Surrogate-model predictions

Calculations on LuPd (100) (Pm-3m)/MgO (100) (Fm-3m) with surrogate r2SCAN+rVV10 (remark: this method failed a lab check: work of separation) yield a work of separation of 0.89 J/m². With surrogate r2SCAN+rVV10, we obtain for LiPb (10-11) (R-3m)/Mo2GaC (0001) (P63/mmc) a work of separation of 2.8 J/m². Calculations on ScSb (100) (Fm-3m)/Sb2Se3 (100) (Pnma) with surrogate r2SCAN+rVV10 (remark: this method failed a lab check: work of separation) yield a work of separation of 0.31 J/m². With surrogate r2SCAN+rVV10, we obtain for FeAl6 (001) (Cmcm)/Nb (100) (Im-3m) a work of separation of 4 J/m². Calculations on P-6m2 NbN(10-10) on P-3m1 Ba3MgNb2O9(01-11) with surrogate r2SCAN+rVV10 (remark: this method failed a lab check: work of separation) yield a work of separation of 1.76 J/m². Calculations on Pnma Ru2Si(010) on Pnnm NiSb2(010) with surrogate r2SCAN+rVV10 yield a work of separation of 2.25 J/m². With surrogate r2SCAN+rVV10, we obtain for RuO2 (110) (P42/mnm)/ScSe (100) (Fm-3m) a work of separation of 3.31 J/m². With surrogate r2SCAN+rVV10, we obtain for NbN (100) (Fm-3m)/Mg (0001) (P63/mmc) a work of separation of 1.36 J/m². Calculations on P-421c Pd4S(100) on F-43m GaAs(110) with surrogate r2SCAN+rVV10 (remark: this method failed a lab check: work of separation) yield a work of separation of 2.05 J/m². With surrogate r2SCAN+rVV10, we obtain for ScAl3 (100) (Pm-3m)/CuScO2 (11-20) (P63/mmc) (remark: this method failed a lab check: work of separation) a work of separation of 1.57 J/m². With surrogate r2SCAN+rVV10, we obtain for Nb (110) on top of Ni2Si (101) (remark: this method has passed no lab check, and failed one on pairs that react) a work of separation of 4.43 J/m². Calculations on Y3Ge5 (001) (Fdd2)/YPd3 (100) (Pm-3m) with surrogate r2SCAN+rVV10 yield a work of separation of 3.88 J/m². With surrogate r2SCAN+rVV10, we obtain for Fm-3m Pt(100) on P63mc AlN(10-10) (remark: this method failed a lab check: work of separation) a work of separation of 2.74 J/m². Calculations on Cu2WS4 (001) (I-42m)/As2Te3 (001) (C2/m) with surrogate r2SCAN+rVV10 yield a work of separation of 0.28 J/m². With surrogate r2SCAN+rVV10, we obtain for Rb2PtCl6 (111) (Fm-3m)/LaOF (101) (P4/nmm) a work of separation of 0.5 J/m². With surrogate r2SCAN+rVV10, we obtain for La (111) on top of tetragonal zirconia-type ZrO2 (101) (remark: this method failed a lab check: a work of adhesion's change between two substrates) a work of separation of 1.47 J/m².